Compound & Theory & Remark & E [GPa] \\
\hline
Hf–Si–O–N glass (27.7 at.% Hf, 9.7 at.% Si, 37.5 at.% O and 25 at.% N) & ML-r²SCAN+rVV10 & a learned potential made the glass & 153 \\
CaCN glass (atomic ratio Ca:C:N = 25:67:8, mass density 2.629 g cm⁻³) & ML-r²SCAN+rVV10 & a learned potential made the glass & 174 \\
GaPSe glass (atomic ratio Ga:P:Se = 89:3:8) & ML-r²SCAN+rVV10 & a learned potential made the glass & 70 \\
La₃₁.₂Al₈.₈O₆₀ glass & ML-r²SCAN+rVV10 & a learned potential made the glass & 83 \\
a-(SiO$_2$)$_{0.731}$(Li$_2$O)$_{0.143}$(WO$_3$)$_{0.126}$ & ML-r²SCAN+rVV10 & a learned potential made the glass & 59 \\
Al₂₄.₃Zr₁₁.₈Ba₁.₉O₆₂ glass & ML-r²SCAN+rVV10 & a learned potential made the glass & 135 \\
Ga–Nb–Bi–O–N glass (19.7 at.% Ga, 10.4 at.% Nb, 7.1 at.% Bi, 55.9 at.% O and 6.9 at.% N) & ML-r²SCAN+rVV10 & a learned potential made the glass & 83 \\
amorphous Al44La26Si23Sr7 oxynitride with 50% N & ML-r²SCAN+rVV10 & a learned potential made the glass & 120 \\